{"compound": "Y2HfMn2I12", "space_group": "C2/m, no. 12", "method": "ML-r2SCAN meta-GGA", "electronic part of the relative permittivity at the r²SCAN level": 4.5}
{"compound": "Ti3Fe14Mo3Rh", "space_group": "I422, no. 97", "method": "ML-r2SCAN meta-GGA", "plasma frequency [eV]": 2.6}
{"compound": "Ir(111) contact to ZrS2 monolayer", "method": "ML-r2SCAN+rVV10", "unrelaxed work of separation W_sep [J/m^2]": 1.7}
{"compound": "Fm-3m Cs2PtCl6(111) on R-3c Al6Ge5(10-11)", "method": "ML-r2SCAN+rVV10 with HSE06 band edges", "valence-band offset (film minus the substrate) [eV]": -2.1}
{"compound": "Tl(0001) on a LaAlO3(11−20) substrate", "method": "ML-r2SCAN+rVV10 with HSE06 band edges", "n-type Schottky barrier height [eV]": 1.3}
{"compound": "MgSe/GaAs on InP(001)", "method": "ML-HSE06 + spin-orbit coupling", "remark": "this method failed a lab check", "conduction-band offset (second layer minus the first layer) [eV]": -0.8}
{"compound": "Si5Se2S8", "space_group": "Ibam", "system": "(110) surface", "method": "ML-r2SCAN+rVV10", "VBM depth below vacuum [eV]": 6.1}
{"compound": "Ti8MnNb3Tc8", "space_group": "R-3m, no. 166", "method": "ML-r2SCAN meta-GGA", "incompressibility [GPa]": 201}
{"compound": "Rb2HgSe2", "space_group": "I4/mmm", "method": "ML-r2SCAN and r2SCAN+rVV10", "high-frequency dielectric constant ε∞": 3.7}
{"compound": "Ba4MoO6", "space_group": "C2/c, no. 15", "method": "ML-HSE06 hybrid DFT", "high-frequency dielectric constant ε∞": 4.3}
{"compound": "a-Hf2B2O7/GaN", "method": "ML-r2SCAN with hybrid band edges", "remark": "a learned potential made the glass; this method failed a lab check", "ΔEc (insulator minus the semiconductor) [eV]": 2.8}
{"compound": "Li2Ca2ZrSc3N5O2", "space_group": "Pm, no. 6", "method": "ML-r2SCAN meta-GGA", "E_f [eV per atom]": -2.1}
{"compound": "Na2InIrS4", "space_group": "R-3m, no. 166", "method": "ML-r2SCAN, without spin-orbit coupling, over all directions", "conduction-band effective mass [m_e]": 0.6}
{"compound": "Rh3Te2 on diamond(111)", "method": "ML-r2SCAN with HSE06 band edges", "remark": "this method failed a lab check", "n-type Schottky barrier height [eV]": 4.1}
{"compound": "(201) CrHg3Bi surface", "space_group": "Cmcm, no. 63", "method": "ML-r2SCAN+rVV10", "surface energy γ [J/m^2]": 0.6}
{"compound": "KClO4", "space_group": "P4/nmm", "method": "ML-HSE06 hybrid DFT", "predicted VBM–CBM gap [eV]": 7.8}
{"compound": "YNiN2", "space_group": "Amm2, no. 38", "system": "Ni/Y site exchange, charge: 0", "method": "ML-r2SCAN meta-GGA", "antisite pair formation energy (nearby sites) [eV]": 4.7}
{"compound": "(001) YMo(PO4)3 surface", "space_group": "P21/c, no. 14", "method": "ML-r2SCAN meta-GGA", "surface energy γ [J/m^2]": 0.7}
{"compound": "SrCdCaF6", "space_group": "P-31c, no. 163", "method": "ML-r2SCAN+U", "E_f [eV per atom]": -3.6}
{"compound": "Ti3Rh5 on SiGe(001)", "method": "ML-r2SCAN meta-GGA", "interfacial energy γ [J/m^2]": 0.3}
{"compound": "ZrNi2Ga contact on 4H-SiC(0001)", "method": "ML-r2SCAN with HSE06 band edges", "remark": "this method failed a lab check", "n-type Schottky barrier height [eV]": 1.1}
{"compound": "HfTi6Sn", "space_group": "P4/mmm", "method": "ML-r2SCAN meta-GGA", "electrical resistivity at 300 K [uOhm cm]": 103}
{"compound": "Ba3Fe2O5", "space_group": "Immm, no. 71", "method": "ML-HSE06 hybrid DFT", "predicted VBM–CBM gap [eV]": 1.9}
{"compound": "Ge4H7Br3O", "space_group": "P21/c, no. 14", "method": "ML-r2SCAN+rVV10", "conduction-band effective mass [m_e]": 0.9}